{"formula": "monoclinic TlH₃Se₂O₆", "sg": "Pc, No. 7", "xc": "ML-r2SCAN", "low-frequency dielectric constant": 10}
{"formula": "cubic Sr₃SnSe₄ (strontium tin selenide)", "sg": "I4̄3m, No. 217", "xc": "ML-r2SCAN0", "low-frequency dielectric constant": 23}
{"formula": "orthorhombic KCa₄B₃O₉", "sg": "Ama2, No. 40", "xc": "ML-r2SCAN", "low-frequency dielectric constant": 12}
{"formula": "monoclinic PtSe₂O₅", "sg": "C2/c, No. 15", "xc": "ML-r2SCAN", "low-frequency dielectric constant": 7}